At the ML model of the study of adsorption in HSE06+D4 (starting from r²SCAN's structures) level, the (11-1) facet of CaHPO₃·H₂O (space group P2₁/c, no. 14) shows an adsorption energy of H by HSE06+D4 of 1.58 eV.
At the ML-r²SCAN+rVV10 with HSE06 band edges level, a V_Br center in Tl₆BrCl₅ (space group C2/m, no. 12) (remark: further charges may be stable) shows a transition level above valence band (0/-1) of 2.50 eV.
According to ML-r2SCAN meta-GGA, the (112) facet of ordered Zn₀.₅Mg₀.₅Se (space group P-4m2, no. 115) (from the bulk band edges) has an ionization potential of 6.25 eV.
At the ML-r2SCAN meta-GGA level, Ta–Si–O–N glass (19.3 at.% Ta, 15.2 at.% Si, 39.3 at.% O and 26.2 at.% N) (remark: a learned potential made the glass) shows a formation energy of -2.07 eV/atom.
According to ML-r²SCAN+rVV10, the interchange of one Cd atom and one In atom in CdIn₄As₂P₄OsSe₂ (space group P-1, no. 2) (charge: 0) has an energy to exchange two nearby atoms of 0.20 eV.
At the ML-r²SCAN+rVV10 level, a tetragonal Zr₃Ge(100)/cubic PbSe(110) stack (remark: this method failed a lab check) shows a work of separation of 2.29 J/m².
At the ML-PBEsol+U level, MgMoF₅ (space group C2/c, no. 15) (remark: without LO-TO splitting) shows a top optical phonon of 624 cm⁻¹.
At the ML-r²SCAN+rVV10 level, the (221) surface of Sc3GeO (space group Pm-3m) shows a surface energy of 1.27 J/m².
At the ML-r2SCAN meta-GGA level, In₂₃.₅Zn₁₄.₈W₂.₉O₅₈.₈ glass (remark: a learned potential made the glass) shows a static dielectric constant of 16.4.
At the ML-r²SCAN+rVV10 with HSE06 band edges level, tetragonal ZnGa₂Se₄(100) on a cubic KI(110) substrate shows a valence offset (film less substrate) of -0.45 eV.
At the ML-PBEsol+SOC level, HfPdY (space group P-62m, no. 189) shows a resistivity at 300 K of 135 μΩ cm.
According to ML-r²SCAN with HSE06 band edges, a Ta_Ti center in titanium pyroarsenate (TiAs₂O₇) (space group P6₃/m, no. 176) (in the growth regime where the defect forms most readily) (remark: further charges may be stable) has a formation energy with Fermi level in mid gap of -0.31 eV.
At the ML model of a dielectric-dependent hybrid+SOC level, the junction between β-AlGa₀.₇₅In₀.₂₅O₃ and β-Al₀.₂₅In₀.₅Ga₁.₂₅O₃, pseudomorphic on β-Ga₂O₃(001) (remark: this method failed a lab check) shows an electron barrier from the first layer into the second of -0.73 eV.
According to ML-r2SCAN meta-GGA, BaInAlSiAs4 (space group I-4) has an electronic permittivity by r2SCAN of 10.5.
At the ML-r2SCAN meta-GGA level, CdS(0001) with a Ca overlayer shows an interface energy of -5.27 J/m².
At the ML-r²SCAN+rVV10 level, CaLa₂Se₂O₂ (space group P2/m, no. 10) shows a mean lattice thermal conductivity with one isotope of each element at 300 K by the Boltzmann equation in r2SCAN of 4.7 W/(m K).